Approximate values from a learned model for known or invented materials

formula  symmetry  system  theory  remark  result
Si0.87Ta0.13O1.528N0.358 glass  -  -  an ML model of a learned potential  -  density 3.12 g/cm³
KSc4NbF17  Fm-3m  -  ML-r²SCAN  without LO-TO splitting  top zone-centre optical mode 642 cm-1
amorphous Si56Al44 oxynitride with 50% N  -  -  ML-r²SCAN  a learned potential made the glass  static dielectric constant 8.1
MnFe3  I4/mmm  -  ML-PBEsol + SOC  -  resistivity ρ at 300 K 24.3 micro-ohm cm
Ge23In22S55 glass  -  -  ML-r2SCAN+rVV10  a learned potential made the glass  density 4.13 g/cm³
FeNb3S6  P6322  Fe and Nb on each other's sites, charge: 0  ML-r²SCAN  -  antisite pair formation energy (nearby sites) 1.83 eV
YInS3  P21/m  -  ML-r2SCAN+rVV10  -  hole effective mass 1.28 m_0
TiB(210) (FeB type)–AgMg(110) interface  -  -  ML-r2SCAN+rVV10  this method failed a lab check  work of separation (WoS) 2.46 J m-2
LaTaO4  Cmc21  -  ML-r²SCAN  without LO-TO splitting  top zone-centre optical mode 852 cm-1
MgSiOC (110) surface  Pmc2_1  -  ML-r²SCAN  -  ionisation energy 4.23 eV
zinc rhodium oxide spinel  -  K interstitial defect, at the defect's most favorable μ limit  ML-r2SCAN with HSE06 band edges  further charges may be stable  defect formation energy E^f for a mid-gap Fermi level 6.66 eV
Sc5GaPd6Au4  P-6m2  -  ML-r²SCAN  -  incompressibility 133 GPa
amorphous Al74Ti26 oxynitride with 19% N  -  -  an ML model of a learned potential  -  density 3.38 g/cm³
CrPd2Ag  P2/c  -  ML-r²SCAN  -  estimated Eg 0.00 eV
Mn3AlTe6  Pm  -  ML-r²SCAN  -  resistivity ρ at 300 K 112 micro-ohm cm
Bi3B3O8F2  P2_1/m  -  ML-r2SCAN+rVV10  -  E_f -2.21 eV per atom
amorphous ZrO2 with a crystalline TiMoN2 metal gate  -  -  ML-r²SCAN  a learned potential made the glass  W_sep (unrelaxed) 2.15 J m-2
AgZnB4C16N16  C2/m  S substitutional on N  ML-r2SCAN with HSE06 band edges  further charges may be stable  (-/0) level relative to the valence band maximum 2.72 eV
SrMg2O3  P-3m1  -  ML-r²SCAN  -  high-frequency dielectric constant ε∞ (r2SCAN) 3.39
HfRh2Cu  P4/mmm  -  ML-r²SCAN  -  E_f -0.67 eV per atom
Zr5MnN4  R-3m  -  ML-r²SCAN  -  resistivity ρ at 300 K 71 micro-ohm cm
Sc2O3(110) (bixbyite type)–In(101) interface  -  -  ML-r2SCAN+rVV10 with HSE06 band edges  -  n-SBH 1.93 eV
LaMgCa3 (101) surface  Cmcm  -  ML-r²SCAN  -  surface formation energy 0.62 J m-2
Si0.84Mg0.16O0.518N0.882 glass  -  -  ML-r²SCAN  a learned potential made the glass  static dielectric constant 8.0